Estimates from a network trained on simulations (not simulated directly):

[ML-HSE06 + SOC] Ga0.9375In0.0625Sb/AlN heterostructure, coherently strained to (110)-oriented CdSe0.6875Te0.3125 (remark: this method failed a lab check): band offset VBM(In0.0625Ga0.9375Sb) − VBM(AlN) = 1.7 eV
[ML-HSE06 + SOC] Zn0.9375Mg0.0625Se/Zn0.75Cd0.25S on In0.3125Ga0.6875As0.9375P0.0625(001) (remark: this method failed a lab check): band offset VBM(Zn0.9375Mg0.0625Se) − VBM(Zn0.75Cd0.25S) = 0.4 eV
[ML-HSE06 + SOC] AlP/Zn0.625Cd0.375Se on In0.1875Al0.8125P(110) (remark: this method failed a lab check): band offset VBM(AlP) − VBM(Zn0.625Cd0.375Se) = -0.2 eV
[ML-HSE06 + SOC] Ge0.8125Si0.1875/Sn0.03125Ge0.96875 heterostructure, coherently strained to (001)-oriented Ge (remark: this method failed a lab check): band offset VBM(Si0.1875Ge0.8125) − VBM(Ge0.96875Sn0.03125) = -0.2 eV
[ML-HSE06 + SOC] GaSb0.5625As0.4375/Al0.8125In0.1875P heterostructure, coherently strained to (110)-oriented GaAs (remark: this method failed a lab check): band offset VBM(GaAs0.4375Sb0.5625) − VBM(In0.1875Al0.8125P) = 1.6 eV
[ML-HSE06 + SOC] Al0.625In0.375P/Ga0.1875Al0.8125P heterostructure, coherently strained to (001)-oriented InP (remark: this method failed a lab check): band offset VBM(In0.375Al0.625P) − VBM(Al0.8125Ga0.1875P) = -0.1 eV
[ML-HSE06 + SOC] InP0.3125As0.6875/In0.6875Ga0.3125As0.4375Sb0.5625 heterostructure, coherently strained to (001)-oriented GaSb (remark: this method failed a lab check): band offset VBM(InAs0.6875P0.3125) − VBM(In0.6875Ga0.3125As0.4375Sb0.5625) = -0.5 eV
[ML-HSE06 + SOC] MgTe/Zn0.125Cd0.875Te on CdTe(110) (remark: this method failed a lab check): band offset VBM(MgTe) − VBM(Zn0.125Cd0.875Te) = -0.7 eV
[ML-HSE06 + SOC] InAs/In0.5Ga0.5As0.8125P0.1875 heterostructure, coherently strained to (001)-oriented GaAs0.1875Sb0.8125 (remark: this method failed a lab check): band offset VBM(InAs) − VBM(In0.5Ga0.5As0.8125P0.1875) = 0.0 eV
[ML-HSE06 + SOC] Hg0.4375Zn0.5625Te/InSb on GaSb(110) (remark: this method failed a lab check): band offset VBM(Hg0.4375Zn0.5625Te) − VBM(InSb) = -0.7 eV
[ML-HSE06 + SOC] In0.0625Al0.9375As0.6875Sb0.3125/Ga0.8125Al0.1875As0.875P0.125 heterostructure, coherently strained to (110)-oriented CdS0.625Se0.375 (remark: this method failed a lab check): band offset VBM(In0.0625Al0.9375As0.6875Sb0.3125) − VBM(Ga0.8125Al0.1875As0.875P0.125) = -0.1 eV
[ML-HSE06 + SOC] Al0.0625Ga0.9375As0.0625Sb0.9375/Cd0.8125Mg0.1875Se on InAs0.4375Sb0.5625(001) (remark: this method failed a lab check): band offset VBM(Al0.0625Ga0.9375As0.0625Sb0.9375) − VBM(Cd0.8125Mg0.1875Se) = 1.4 eV
[ML-HSE06 + SOC] Al0.5In0.5P/AlP0.25As0.75 heterostructure, coherently strained to (110)-oriented In0.9375Ga0.0625P (remark: this method failed a lab check): band offset VBM(In0.5Al0.5P) − VBM(AlAs0.75P0.25) = -0.1 eV
[ML-HSE06 + SOC] Al0.875In0.125N/In0.3125Al0.4375Ga0.25N heterostructure, coherently strained to (10−10)-oriented Al0.0625Ga0.9375N (remark: this method failed a lab check): band offset VBM(In0.125Al0.875N) − VBM(In0.3125Al0.4375Ga0.25N) = -0.5 eV
[ML-HSE06 + SOC] Ga0.6875Al0.3125As/In0.3125Ga0.6875As0.5P0.5 heterostructure, coherently strained to (001)-oriented GaAs (remark: this method failed a lab check): band offset VBM(Al0.3125Ga0.6875As) − VBM(In0.3125Ga0.6875As0.5P0.5) = 0.0 eV
[ML-HSE06 + SOC] Zn0.8125Cd0.1875Te/Zn0.5Mg0.5Se0.5Te0.5 on InP(001) (remark: this method failed a lab check): band offset VBM(Zn0.8125Cd0.1875Te) − VBM(Zn0.5Mg0.5Se0.5Te0.5) = 0.8 eV
[ML-HSE06 + SOC] Al0.5625Ga0.4375As/Al0.625Ga0.375P0.75Sb0.25 on GaAs(001) (remark: this method failed a lab check): band offset VBM(Al0.5625Ga0.4375As) − VBM(Al0.625Ga0.375P0.75Sb0.25) = -0.1 eV
[ML-HSE06 + SOC] Ge/AlP0.125As0.875 heterostructure, coherently strained to (001)-oriented GaAs (remark: this method failed a lab check): band offset VBM(Ge) − VBM(AlAs0.875P0.125) = 1.3 eV
[ML-HSE06 + SOC] InP0.4375As0.5625/MgSe0.75S0.25 heterostructure, coherently strained to (001)-oriented InP (remark: this method failed a lab check): band offset VBM(InAs0.5625P0.4375) − VBM(MgS0.25Se0.75) = 1.8 eV
[ML-HSE06 + SOC] AlSb/In0.3125Al0.6875As on AlSb(110) (remark: this method failed a lab check): band offset VBM(AlSb) − VBM(In0.3125Al0.6875As) = 0.3 eV
[ML-HSE06 + SOC] Ga0.5625Al0.4375As/InAs heterostructure, coherently strained to (001)-oriented AlSb (remark: this method failed a lab check): band offset VBM(Al0.4375Ga0.5625As) − VBM(InAs) = 0.1 eV
[ML-HSE06 + SOC] GaSb0.5As0.5/MgS heterostructure, coherently strained to (001)-oriented InP (remark: this method failed a lab check): band offset VBM(GaAs0.5Sb0.5) − VBM(MgS) = 2.5 eV
[ML-HSE06 + SOC] In0.8125Ga0.1875P/Al0.6875Ga0.3125As0.4375Sb0.5625 on Zn0.625Cd0.375Se(001) (remark: this method failed a lab check): band offset VBM(In0.8125Ga0.1875P) − VBM(Al0.6875Ga0.3125As0.4375Sb0.5625) = -0.7 eV
[ML-HSE06 + SOC] ZnTe0.3125Se0.6875/AlSb heterostructure, coherently strained to (001)-oriented In0.875Al0.125As (remark: this method failed a lab check): band offset VBM(ZnSe0.6875Te0.3125) − VBM(AlSb) = -0.7 eV
[ML-HSE06 + SOC] InAs/InSb0.25As0.75 heterostructure, coherently strained to (001)-oriented Al0.875Ga0.125As0.4375Sb0.5625 (remark: this method failed a lab check): band offset VBM(InAs) − VBM(InAs0.75Sb0.25) = -0.3 eV
[ML-HSE06 + SOC] In0.3125Ga0.6875As0.75Sb0.25/AlSb0.375As0.625 heterostructure, coherently strained to (001)-oriented InP (remark: this method failed a lab check): band offset VBM(In0.3125Ga0.6875As0.75Sb0.25) − VBM(AlAs0.625Sb0.375) = 0.4 eV
[ML-HSE06 + SOC] Ge0.90625Si0.09375/Mg0.3125Zn0.6875Se heterostructure, coherently strained to (001)-oriented Si (remark: this method failed a lab check): band offset VBM(Si0.09375Ge0.90625) − VBM(Zn0.6875Mg0.3125Se) = 1.7 eV
[ML-HSE06 + SOC] In0.625Al0.375As0.6875Sb0.3125/In0.0625Al0.6875Ga0.25As0.1875Sb0.8125 heterostructure, coherently strained to (001)-oriented GaSb (remark: this method failed a lab check): band offset VBM(In0.625Al0.375As0.6875Sb0.3125) − VBM(In0.0625Al0.6875Ga0.25As0.1875Sb0.8125) = -0.1 eV
[ML-HSE06 + SOC] In0.3125Al0.1875Ga0.5P/Si0.375Ge0.5625Sn0.0625 heterostructure, coherently strained to (001)-oriented Ge (remark: this method failed a lab check): band offset VBM(In0.3125Al0.1875Ga0.5P) − VBM(Si0.375Ge0.5625Sn0.0625) = -0.8 eV
[ML-HSE06 + SOC] In0.125Ga0.875As0.625Sb0.375/In0.5625Al0.1875Ga0.25As on ZnS0.25Te0.75(110) (remark: this method failed a lab check): band offset VBM(In0.125Ga0.875As0.625Sb0.375) − VBM(In0.5625Al0.1875Ga0.25As) = 0.4 eV
[ML-HSE06 + SOC] Ga0.3125Al0.6875Sb/GaSb0.8125As0.1875 heterostructure, coherently strained to (001)-oriented GaSb (remark: this method failed a lab check): band offset VBM(Al0.6875Ga0.3125Sb) − VBM(GaAs0.1875Sb0.8125) = -0.3 eV
[ML-HSE06 + SOC] In0.625Ga0.375As/In0.5625Ga0.4375As0.5625Sb0.4375 on In0.5625Al0.4375As(001) (remark: this method failed a lab check): band offset VBM(In0.625Ga0.375As) − VBM(In0.5625Ga0.4375As0.5625Sb0.4375) = -0.5 eV